Crystal	Space group	Functional	Remark	Result
Sc6MnPd2Al	R3, #146	ML-r2SCAN	-	ωp 1.70 eV
Y3ScZn12N12	P21/c, #14	ML-r2SCAN	-	B0 156 GPa
Cu (110) deposited on AlInP2 (100) [zincblende (110)]	-	ML-r²SCAN+rVV10 with HSE06 band edges	this method failed a lab check	n-SBH 1.07 eV
Y6CrCoTeS5(113) slab	P4/mmm, #123	ML-r2SCAN	-	work function Φ 3.06 eV
La3Rh2AgIn3	P-62m	ML-r2SCAN	-	ωp 3.27 eV
Cu3NbTe4	P-43m, #215	ML-r2SCAN	-	optical dielectric constant calculated with r2SCAN 9.2
CaMoO4(131) slab	C2/m, #12	ML-r²SCAN+U+rVV10	-	valence band maximum below the vacuum level 7.21 eV
glassy Sn15Al10.4Ge6.4In3.9O64.3	-	ML-r²SCAN+rVV10	a learned potential made the glass	ΔEf -2.12 eV atom⁻¹
CaZrO3/BaTiO3 heterojunction, strained to PrScO3 (001)	-	an ML model of a dielectric-dependent hybrid with spin–orbit coupling	this method failed a lab check	valence-band offset (CaZrO3 minus BaTiO3) -0.84 eV
ZrSi (001)/Na2HgO2 (001)	-	ML-r²SCAN+rVV10	this method failed a lab check	work of separation W_sep 2.04 J/m²
ordered Cs0.5Na0.5Ta0.5Nb0.5F6	R-3, #148	ML-r2SCAN	without LO-TO splitting	highest-frequency Γ mode without LO–TO splitting 704 cm⁻¹
Cs2IrBr6	Fm-3m, #225	ML-r²SCAN+rVV10	-	predicted electronic band gap 0.00 eV